Estimates, from a fitted model

Columns: ML-estimated heat conductivity [W/(cm K)]; ML-estimated Debye temperature [K]; ML-estimated rigidity [GPa]
MoZrH2O6 is 0.025 347 25.0
Ca2PBr is 0.027 315 26.3
CoZrAs is 0.078 440 93
Zr0.93Ti0.07CoSb is 0.13 392 80
Mo2YKO8 is 0.031 321 25.7
PtO(IO3)2 is 0.024 234 22.7
SnCd2 is 0.38 176 16.3
K2CsP (#225) is 0.0076 169 7.8
AgTl2I2.8F0.2 is 0.0020 107 8.3
N2H7AlF4 is 0.028 510 23.2
Cd0.83Sr0.17F2 is 0.016 317 29.9
LiAg9Te5 is 0.0023 144 12.8
Na3Hf2Ga3S10 is 0.014 230 15.7
Sn0.05Mo0.95O2 is 0.11 552 89
SnInS3 is 0.011 216 18.1
Ba2As1.81Bi0.19Se5 is 0.0051 188 16.6
Tl2Hg0.05Cd0.95SiO4 is 0.012 208 19.1
Bi2Si2O7 is 0.023 362 44.0
EuBi2Cd2 is 0.016 142 16.6
Re3ClO4 is 0.052 238 32.0
BiNdS3 is 0.0073 242 30.2
Er3ClO4 is 0.048 330 46.4
Al4BaO7 (#15) is 0.040 511 51
Mg2Ge0.08Si0.92 is 0.049 569 47.7